Al₀.₇₄Y₀.₂₆O₁.₅ glass
functional: ML-DFT-HSE06
remark: a learned potential made the glass
predicted electronic gap counting tail states: 5.25 eV

amorphous Si86La14 oxynitride with 32% N
functional: ML-DFT-r2SCAN
remark: a learned potential made the glass
predicted electronic gap counting tail states: 3.37 eV

amorphous Al60Y21As19 oxynitride with 19% N
functional: ML-DFT-r2SCAN
remark: a learned potential made the glass
predicted electronic gap counting tail states: 3.22 eV

SiAlOxNy glass (Si:Al = 84:16, O:N = 71:29)
functional: ML-DFT-HSE06
remark: a learned potential made the glass
predicted electronic gap counting tail states: 4.87 eV

amorphous Si53Ta44Ti3 oxynitride with 10% N
functional: ML-DFT-r2SCAN
remark: a learned potential made the glass
predicted electronic gap counting tail states: 2.99 eV

amorphous Si53Y31La16 oxide
functional: ML-DFT-HSE06
remark: a learned potential made the glass
predicted electronic gap counting tail states: 5.76 eV

Si₀.₁₈Te₀.₄₁Se₀.₄₁ glass
functional: ML-DFT-HSE06
remark: a learned potential made the glass
predicted energy gap excluding band tails: 1.81 eV

amorphous Ge63La24Y13 oxynitride with 39% N
functional: ML-DFT-r2SCAN
remark: a learned potential made the glass
predicted electronic gap counting tail states: 2.90 eV

Si₀.₂As₀.₂₃Se₀.₁₃S₀.₄₄ glass
functional: ML-r2SCAN+D3
remark: a learned potential made the glass
predicted energy gap excluding band tails: 2.30 eV

amorphous Ge18Si5Te77
functional: ML-r2SCAN+D3
remark: a learned potential made the glass
predicted energy gap excluding band tails: 0.96 eV

Si₀.₁₃Te₀.₂₄Se₀.₆₃ glass
functional: ML-r2SCAN+D3
remark: a learned potential made the glass
predicted energy gap excluding band tails: 1.43 eV

amorphous Si25Sb11Te64
functional: ML-DFT-HSE06
remark: a learned potential made the glass
predicted energy gap excluding band tails: 1.67 eV

amorphous Y69Sc20Al11 oxide
functional: ML-DFT-HSE06
remark: a learned potential made the glass
predicted electronic gap counting tail states: 4.95 eV

Ta₀.₄₄Ge₀.₃₈Al₀.₁₈O₂.₁₃ glass
functional: ML-DFT-r2SCAN
remark: a learned potential made the glass
predicted electronic gap counting tail states: 3.79 eV

amorphous Ge13Ga11Se52S24
functional: ML-DFT-HSE06
remark: a learned potential made the glass
predicted energy gap excluding band tails: 2.21 eV

amorphous Ti44In29As27 oxide
functional: ML-DFT-HSE06
remark: a learned potential made the glass
predicted electronic gap counting tail states: 4.13 eV